Learned estimates of DFT results for real and hypothetical materials (not first-principles results)

Calculations on MgMnSn4S7 (#58) (temperature: 300) with ML-r2SCAN meta-GGA yield a direction-averaged phonon thermal conductivity of the isotopically pure crystal at 300 K from the Boltzmann transport equation with r2SCAN of 1.14 W/m-K. Calculations on bismuth(0001) deposited on tantalum hemicarbide (0001) with ML-r2SCAN+rVV10 (remark: this method failed a lab check) yield a work of separation (WoS) of 1.81 J m⁻². With ML-HSE06 with spin–orbit coupling, we obtain for CdS0.875Se0.125/In0.8125Ga0.1875As0.75P0.25 on InSb(110) (remark: this method failed a lab check) a barrier height for holes going from the first layer to the second layer of -0.97 eV. With ML-r2SCAN+rVV10, we obtain for Ca2GeO4 (Fd-3m) a direction-averaged phonon thermal conductivity of the isotopically pure crystal at 300 K from the Boltzmann transport equation with r2SCAN of 13.5 W/m-K. With ML-r2SCAN meta-GGA, we obtain for the BaLa5Ga3 (11-1) surface (#11) a surface energy of 0.74 J m⁻². Calculations on Ba2MnHfSe5 (#36) with ML-HSE06 hybrid DFT yield a predicted band gap of 1.50 eV. With ML-r2SCAN+rVV10 with HSE06 band edges, we obtain for the HfSiS–monolayer bismuth telluride interface (remark: this method failed a lab check) an electron barrier height of -0.31 eV. With ML-r2SCAN with hybrid band edges, we obtain for amorphous B2Hf2O7 on GaSb (remark: a learned potential made the glass; this method failed a lab check) a ΔEc (insulator relative to the semiconductor) of 2.88 eV. Calculations on Li4Ca4Si2Se5 (R-3m) with ML-HSE06 hybrid DFT yield a predicted band gap of 1.30 eV. With ML-r2SCAN meta-GGA, we obtain for neutral V_Ga in Sc3Ga3Pt2 (#123) (Ga-rich growth conditions) a formation energy E_f of 1.35 eV. With ML-r2SCAN meta-GGA, we obtain for a dilute Sn impurity in indium metal (#139) a heat of solution with respect to the pure elemental solute of 0.41 eV. With ML-r2SCAN meta-GGA, we obtain for the Zr2SiO6 (010) surface (#70) an ionisation energy of 7.60 eV. With an ML model of the study of a defect (r2SCAN, against HSE06's band edges), we obtain for Al_i in AlGe2AsPtO10 (#13) (remark: further charges may be stable) a mid-gap defect formation energy in the most favourable chemical-potential limit of 5.29 eV. Calculations on Ba2Ca4N (#139) with ML-r2SCAN meta-GGA yield a plasma frequency ωp of 1.90 eV. Calculations on Ag(111) on W2B(101) (CuAl2 structure) with ML-r2SCAN+rVV10 (remark: this method failed a lab check) yield a work of separation (WoS) of 2.88 J m⁻². Calculations on Ba5Sr5Se2S8 (#38) with ML-r2SCAN+rVV10 (remark: without LO-TO splitting) yield a top zone-centre optical mode of 245 cm^-1.